Estimated by a model fitted to DFT

{"formula": "Al (001) coating on NiSi (210)", "xc": "ML-r2SCAN+rVV10", "remark": "this method has passed no lab check, and failed one on pairs that react", "ideal work of separation (W_sep) [J/m²]": 2.63}
{"formula": "C2/c ZrMo2O8(001) on I41/amd LuVO4(100)", "xc": "ML-r2SCAN+rVV10", "separation work [J/m²]": 0.64}
{"formula": "cubic HfC (100)/orthorhombic Fe₃Al₂Si₄ (021) interface", "xc": "ML-r2SCAN+rVV10", "separation work [J/m²]": 2.62}
{"formula": "Pm-3m LaZn(110) on Pbcn W2C(010)", "xc": "ML-r2SCAN+rVV10", "separation work [J/m²]": 3.64}
{"formula": "cubic CoAl (100)/cubic ScAl₃ (110) interface", "xc": "ML-r2SCAN+rVV10", "separation work [J/m²]": 5.44}
{"formula": "cubic Cu (111)/SiO₂ (001) (P4₁2₁2) interface", "xc": "ML-r2SCAN+rVV10", "remark": "this method failed a lab check: work of separation", "separation work [J/m²]": 1.47}
{"formula": "P63/mmc PtSn(10-10) on P63/mmc Cr2AlC(10-10)", "xc": "ML-r2SCAN+rVV10", "separation work [J/m²]": 1.65}
{"formula": "P63/mmc Ru(0001) on P63/mmc Hf3Al3C5(0001)", "xc": "ML-r2SCAN+rVV10", "separation work [J/m²]": 4.02}
{"formula": "P-62m TaN(10-10) on Fm-3m Rb2Se(110)", "xc": "ML-r2SCAN+rVV10", "remark": "this method failed a lab check: work of separation", "separation work [J/m²]": 1.38}
{"formula": "Im-3m Li(110) on I4/mmm Ba3In2O6(001)", "xc": "ML-r2SCAN+rVV10", "remark": "this method failed a lab check: work of separation", "separation work [J/m²]": 1.06}
{"formula": "cubic HoHg (110)/cubic YNiSb (110) interface", "xc": "ML-r2SCAN+rVV10", "remark": "this method failed a lab check: work of separation", "separation work [J/m²]": 2.14}
{"formula": "hexagonal Co (0001)/cubic HoRh (111) interface", "xc": "ML-r2SCAN+rVV10", "separation work [J/m²]": 3.53}
{"formula": "hexagonal LiO (0001)/monoclinic InTaO₄ (010) interface", "xc": "ML-r2SCAN+rVV10", "separation work [J/m²]": 1.03}
{"formula": "hexagonal NbB₂ (101̄1)/tetragonal ZnSnSb₂ (110) interface", "xc": "ML-r2SCAN+rVV10", "remark": "this method failed a lab check: work of separation", "separation work [J/m²]": 1.31}
{"formula": "Pnma Ru2Si(001) on Cmcm LaRh(010)", "xc": "ML-r2SCAN+rVV10", "separation work [J/m²]": 2.98}
{"formula": "orthorhombic PtGe (001)/cubic VRh₃ (100) interface", "xc": "ML-r2SCAN+rVV10", "separation work [J/m²]": 3.85}
{"formula": "Pnma LaYO3(001) on Pn-3m Cu2O(110)", "xc": "ML-r2SCAN+rVV10", "separation work [J/m²]": 1.76}
{"formula": "Nb (110) coating on N-terminated Ta₂N (0001)", "xc": "ML-r2SCAN+rVV10", "remark": "this method has passed no lab check, and failed one on pairs that react", "ideal work of separation (W_sep) [J/m²]": 4.76}
{"formula": "cubic RuAl (111)/orthorhombic ZrGe₂ (001) interface", "xc": "ML-r2SCAN+rVV10", "separation work [J/m²]": 3.75}
{"formula": "tetragonal Gd₂BiO₂ (101)/cubic Pd (110) interface", "xc": "ML-r2SCAN+rVV10", "separation work [J/m²]": 2.5}
{"formula": "cubic VIr₃ (100)/cubic ZrRu (111) interface", "xc": "ML-r2SCAN+rVV10", "separation work [J/m²]": 5.37}
{"formula": "hexagonal C (0001)/hexagonal Ti₃Al (0001) interface", "xc": "ML-r2SCAN+rVV10", "separation work [J/m²]": 1.41}
{"formula": "Pnnm PtGe2(010) on P63/mmc LaSeF(10-12)", "xc": "ML-r2SCAN+rVV10", "remark": "this method failed a lab check: work of separation", "separation work [J/m²]": 0.94}
{"formula": "Sr(111) on TiSi2(001) (C49 structure)", "xc": "ML-r2SCAN+rVV10", "remark": "this method has passed no lab check, and failed one on pairs that react", "ideal work of separation (W_sep) [J/m²]": 1.5}